ML estimates for known or invented materials

Q: What does ML-r²SCAN+rVV10 with HSE06 band edges give for Se on S's site in MgCd2SeS2 (Cmc21) (in the growth that favours it most) (remark: further charges may be stable)?
A: The formation energy with Fermi level in mid gap is 0.00 eV.

Task: estimate the ML-r²SCAN with HSE06 band edges result for the Ta self-interstitial (Ta_i) in BaO14Si4Ta2 (No. 7) (in the growth that favours it most) (remark: further charges may be stable).
Answer: formation energy with Fermi level in mid gap -0.60 eV

Q: What does ML-r²SCAN with HSE06 band edges give for an As antisite on the Si site (AsSi) in As2MgSi (No. 33) (in the growth that favours it most) (remark: further charges may be stable)?
A: The formation energy with Fermi level in mid gap is 1.18 eV.

Q: What does ML-r²SCAN with HSE06 band edges give for I on O's site in Ba2Zn(PO4)2 (P21/c) (in the growth that favours it most) (remark: further charges may be stable)?
A: The formation energy with Fermi level in mid gap is 2.36 eV.